Estimated by a model fitted to DFT

[ML-estimated HSE06] HfO2 [Pca21], La on Hf's site next to interstitial F: binding energy of the complex (EF = Ev + Eg/2, energy released on pairing) = 0.47 eV
[ML-estimated HSE06] 4H-silicon carbide [No. 186], I_Si–S_Si: binding energy of the complex (I_Si′ + S_Si× → (I_Si-S_Si)′, energy released on pairing) = 1.12 eV
[surrogate HSE06] alpha-alumina, O_Al–C_i: binding energy of the complex (neutral defects, energy released on pairing) = 4.97 eV
[surrogate HSE06] hexagonal boron nitride, F_N–Cr_i: binding energy of the complex (F_N′ + Cr_i′ → (F_N-Cr_i)′′, energy released on pairing) = 3.37 eV
[estimated HSE06] wurtzite gallium nitride [No. 186], Li_Ga–Lu_Ga: binding energy of the complex (Li_Ga× + Lu_Ga× → (Li_Ga-Lu_Ga)×, energy released on pairing) = 0.29 eV
[ML-estimated HSE06] zinc-blende indium phosphide [No. 216], K_In–P_In: binding energy of the complex (K_In′′ + P_In•• → (K_In-P_In)×, energy released on pairing) = 1.63 eV
[ML-estimated HSE06] 2H-molybdenum disulfide [No. 194], Te_S–F_i: binding energy of the complex (Te_S× + F_i′ + h⁺ → (Te_S-F_i)×, energy released on pairing) = 0.19 eV
[ML-HSE06] monoclinic gallium oxide, Be_Ga–Sc_Ga: binding energy of the complex (Be_Ga× + Sc_Ga× → (Be_Ga-Sc_Ga)×, energy released on pairing) = 0.09 eV
[surrogate HSE06] diamond cubic silicon, Cr_i–Fe_i: binding energy of the complex (neutral defects, energy released on pairing) = 0.56 eV
[ML-HSE06] zincblende boron arsenide, pair made of a missing B atom and a Zn dopant on a B site: binding energy of the complex (n-type limit, EF = Ec, energy released on pairing) = -0.48 eV
[estimated HSE06] tungstenite (tungsten disulfide) [No. 194], P_S–Sc_W: binding energy of the complex (P_S′ + Sc_W′ → (P_S-Sc_W)′′, energy released on pairing) = -0.5 eV
[surrogate HSE06] baddeleyite (zirconia), complex formed by an Al-on-Zr substitution and vanadium in an interstitial position: binding energy of the complex (Al_Zr′ + vanadium_i••• → (Al_Zr-vanadium_i)••, energy released on pairing) = 1.78 eV
[ML-predicted HSE06] beta-silicon nitride, As_N–Br_N: binding energy of the complex (neutral defects, energy released on pairing) = 0.38 eV
[ML-predicted HSE06] zinc-blende aluminum arsenide [No. 216], complex formed by Be in an interstitial position and vanadium in an interstitial position: binding energy of the complex (p-type limit, EF = Ev, energy released on pairing) = -1.14 eV
[surrogate HSE06] rutile GeO2 [P42/mnm], Ga on Ge's site next to Sc on Ge's site: binding energy of the complex (neutral defects, energy released on pairing) = 0.68 eV
[ML-estimated HSE06] alpha-quartz SiO2 [P3221], As on O's site next to Be on Si's site: binding energy of the complex (EF = Ev + Eg/2, energy released on pairing) = 2.74 eV
[estimated HSE06] calcium fluoride (CaF2) [No. 225], C_Ca–Mo_Ca: binding energy of the complex (C_Ca•• + Mo_Ca•• → (C_Ca-Mo_Ca)••••, energy released on pairing) = -0.53 eV
[surrogate HSE06] ordered Hf0.5Zr0.5O2 [No. 7], Be_Zr–Hf_i, ordered alloy phase: binding energy of the complex (Be_Zr′′ + Hf_i× → (Be_Zr-Hf_i)′′, energy released on pairing) = 1.36 eV
[estimated HSE06] 2H-aluminum nitride, Mn_Al–S_N: binding energy of the complex (EF = Ev + Eg/2, energy released on pairing) = 1.03 eV
[ML-predicted HSE06] magnesium oxide (MgO) [No. 225], C_O–Sc_Mg: binding energy of the complex (C_O′ + Sc_Mg• → (C_O-Sc_Mg)×, energy released on pairing) = 1.02 eV
[ML-predicted HSE06] cassiterite (tin dioxide), Te_O–Zr_Sn: binding energy of the complex (Te_O•••••• + Zr_Sn× → (Te_O-Zr_Sn)••••••, energy released on pairing) = 0.77 eV
[surrogate HSE06] IGZO (InGaZnO4) [No. 10], B_In–V_O, ordered alloy phase: binding energy of the complex (neutral defects, energy released on pairing) = 0.29 eV
[ML-HSE06] rutile TiO2 [P42/mnm], Ga on Ti's site next to interstitial N: binding energy of the complex (neutral defects, energy released on pairing) = 1.81 eV
[estimated HSE06] wurtzite BeO [P63mc], Cl on O's site next to interstitial N: binding energy of the complex (Cl_O• + N_i′′′ → (Cl_O-N_i)′′, energy released on pairing) = 3.37 eV